Approximate values: calculated results with some random noise added.

The segregation energy (from the interior of Si) for substitutional Pb on Ge or Si sites at the Si0.5Ge0.5/Si(110) interface (1.19 × 10¹⁴ atoms per square centimeter) (remark: the alloy is an ordered stand-in), according to approximate DFT-r2SCAN, is about 0.01 eV.
Turning to a Ti3Ca electrode on a-HfO2 (remark: a learned potential made the glass), the approximate DFT-r2SCAN unrelaxed work of separation amounts to 3.76 J/m².
Result for Sb migration by the interstitial mechanism in Si3N4 (P63/m, β-phase, charge +1), approximate DFT-HSE06 level, migration barrier (along [0 0 1]): about 0.27 eV.
For the 2D heterostructure W0.75Mo0.25S2/SiH (remark: this method failed a lab check: barrier for holes), the hole barrier from the lower sheet into the upper at the approximate r2SCAN+rVV10 with HSE06 band edges level of theory is about 0.72 eV.
We consider vacancy-mediated Ge diffusion on the Co sublattice in hcp cobalt metal, for which the approximate DFT-r2SCAN top of the highest hop in which the guest moves is 0.85 eV.
When a F dopant on an O site next to a P dopant on a Si site (FO–PSi) in zircon (ZrSiO4) (remark: some electrons of F_O–P_Si(-4) may be the host's own; the host may rearrange around F_O(-1); some electrons of P_Si(-3) may be the host's own) is treated with approximate DFT-HSE06, the binding energy (positive if they attract) (F_O(-1) + P_Si(-3) → F_O–P_Si(-4)) is 1.66 eV.
The approximate r2SCAN+rVV10 prediction for the work of separation of NdZn(111) (Pm-3m) covered by CuS(0001) (P6_3/mmc) is about 3.15 J/m².
The approximate DFT-HSE06 functional places the transition level below conduction band (0/-2) for a S dopant on an O site next to a Hf vacancy defect (SO–VHf) in monoclinic hafnium dioxide (remark: S_O–v_Hf(0) can rearrange into a lower defect; S_O–v_Hf can rearrange into a lower defect) at 2.23 eV.
The approximate r2SCAN (Ansatz, on a learned potential's structure, grain ang: 18, mesh ang: 40, relaxed ang: 12) result for the segregation energy per defect of the vacancy-containing W Σ9(114) GB (host atom missing from the site with large free volume) is about -3.07 eV.
The short answer is that the approximate DFT-r2SCAN upper bound on the migration barrier (in all three dimensions) for migration of the He interstitial in monoclinic hafnium dioxide (neutral) is 3.5 eV.
When an Y dopant on a Hf site next to F at an interstitial site (Y_Hf–F_i) in monoclinic hafnium dioxide (P2_1/c) (remark: the host may rearrange around Y_Hf–F_i(-1); Y_Hf–F_i can rearrange into a lower defect) is treated with approximate DFT-HSE06, the transition level above valence band (-1/-2) is about 1.47 eV.
With the approximate r2SCAN+rVV10 with HSE06 band edges functional, the electron barrier from the lower sheet into the upper for the 2D heterostructure Ca(OH)2/W0.75Mo0.25S2 works out to 2.57 eV.
The short answer is that the approximate DFT-r2SCAN segregation energy (from the interior of GaN) for Mn substituting for Al or Ga at the AlN/GaN(0001) interface (2.85 × 10¹⁴ atoms per square centimeter) (remark: a nearly equal site gives another shift) is -0.02 eV.
Approximate DFT-r2SCAN | Pt with F in solid solution (600 K) | segregation energy at the deepest site | -0.8 eV
The segregation energy (from the interior of AlAs) obtained with approximate DFT-r2SCAN for Zn substituting for Al or Ga at the AlAs/GaAs(001) interface (1.56 × 10¹⁴ atoms per square centimeter) is about -0.2 eV.
Note on a CrRh electrode on a-HfO2 (remark: a learned potential made the glass): unrelaxed work of separation with approximate DFT-r2SCAN is about 1.91 J/m².
The approximate r2SCAN+rVV10 with HSE06 band edges functional places the electron barrier from the lower sheet into the upper for SrFI on MoSi2N4 at 1.84 eV.
The value we adopt for the approximate DFT-HSE06 binding energy (positive if they attract) (B_Si(-1) + F_O(-1) → B_Si–F_O(-2)) of a B dopant on a Si site next to a F dopant on an O site (BSi–FO) in hafnon (hafnium orthosilicate) (remark: the host may rearrange around F_O(-1)) is about -0.40 eV.
